ML-DFT (r2SCAN) gives CsGaP2 (space group P-421m, no. 113) a maximum effective transverse piezoelectric coefficient e31,f of 0.156 C/m².
ML-r²SCAN+U and HSE06 gives Sr3GdMnCrO8 (space group Amm2, no. 38) a maximum effective transverse piezoelectric coefficient e31,f of 0.342 C/m².
ML-DFT (r2SCAN) gives ordered Ga0.25Al0.75P (space group P-43m, no. 215) a maximum effective transverse piezoelectric coefficient e31,f of 0.043 C/m².
ML-r²SCAN+rVV10 and PBEsol+U predicts that SrFe2Se3 (space group Pm, no. 6) has a maximum effective transverse piezoelectric coefficient e31,f of 0.332 C/m².
ML-r²SCAN and HSE06 gives BaHg2Mo2O8 (space group I-42d) a maximum effective transverse piezoelectric coefficient e31,f of 0.317 C/m².
ML-DFT (r2SCAN) gives MgGe(SO4)3 (space group R3c) a maximum effective transverse piezoelectric coefficient e31,f of 0.260 C/m².
ML-DFT (r2SCAN) gives ordered Mg0.25Hg0.25Zn0.5Se (space group I-42m, no. 121) a maximum effective transverse piezoelectric coefficient e31,f of 0.204 C/m².
ML-r²SCAN+U and HSE06 gives Sr3CaNiMoO8 (space group Pna21, no. 33) a maximum effective transverse piezoelectric coefficient e31,f of 0.42 C/m².